formula & space group & theory & L* value \\
\hline
Na4Mg & I4_1/a & ML-DFT-r2SCAN & 96 \\
Y2Ni2Hg & Immm & ML-DFT-r2SCAN & 79 \\
La4Pd3Ga & Pmm2 & ML-DFT-r2SCAN & 76 \\
Co6Ni4Bi6BPt6 & Cmcm & ML-DFT-r2SCAN & 81 \\
Mg3Sb6MoAu3 & I4mm & ML-DFT-r2SCAN & 80 \\
Mg2Ag8Pd & C2/m & ML-DFT-r2SCAN & 92 \\
V2IrZn & P4/mmm & ML-DFT-r2SCAN & 81 \\
Zr2InGa & P4/mmm & ML-DFT-r2SCAN & 73 \\
W3MnGa2 & P4mm & ML-DFT-r2SCAN & 78 \\
CsScGe2Ir8Pd24 & Pmmm & ML-DFT-r2SCAN & 84 \\
TaNbVMo & F-43m & ML-DFT-r2SCAN & 79 \\
Ba5In & Cmmm & ML-DFT-r2SCAN & 78 \\
InGa3Sn2 & Cmmm & ML-DFT-r2SCAN & 96 \\
RhAu3Sb2 & Pm & ML-DFT-r2SCAN & 81 \\
La2Rh6In3 & P-62m & ML-DFT-r2SCAN & 81 \\
TiAg4 & Imma & ML-DFT-r2SCAN & 81 \\
ReMo9W2N12 & C2/m & ML-DFT-r2SCAN & 78 \\
IrPtV4 & P4/mmm & ML-DFT-r2SCAN & 82 \\
Ti2Nb6V5Ge8C4 & Cmmm & ML-DFT-r2SCAN & 76 \\
Ti2Cr6Ga & C2/m & ML-DFT-r2SCAN & 79 \\
Zr6Zn5Al & Cmmm & ML-DFT-r2SCAN & 80 \\
Ni2Cu5Zn2 & Cm & ML-DFT-r2SCAN & 84 \\
La2Ni9In & Cmmm & ML-DFT-r2SCAN & 83 \\
Ba2In3Ge3Pt3Au4 & P-4m2 & ML-DFT-r2SCAN & 81 \\